Estimates for ideal, clean interfaces

hexagonal Pd2Si(10-10) on a rhombohedral HgIn(10-14) substrate; ML-estimated r2SCAN+rVV10; work of separation: 2.09 J m⁻²
tetragonal NbPd3(001) on a rock-salt InTe(100) substrate; ML-estimated r2SCAN+rVV10; work of separation: 2.13 J m⁻²